# Predictions of a model fitted to DFT for possibly hypothetical materials

a-C73Sn20H7 (2.715 g/cc) | ML-r2SCAN+rVV10 (remark: a learned potential made the glass) | Young's modulus 240 GPa